Estimates for ideal, clean interfaces

Calculations on hexagonal YGa2(10-11)/MgCu2-type ScNi2(110) with surrogate r2SCAN+rVV10 yield a work of separation of 3.17 J/m².